Estimated by a model fitted to DFT

[surrogate HSE06] 4H-SiC, Pd on Si's site next to a vacancy of C (remark: shallow levels aren't counted): E_C − ε(+1/0) = 1.98 eV
[ML-predicted HSE06] monoclinic HfO2, Be_Hf-Y_Hf complex: binding energy of the neutral pair = 1.48 eV
[ML-HSE] alpha-Al2O3 (R-3c), Zn on Al's site next to interstitial vanadium (V, which isn't a vacancy): pair binding energy (positive = bound) for Zn_Al⁻ + vanadiumᵢ⁻ -> (Zn_Al-vanadiumᵢ)²⁻ = 0.15 eV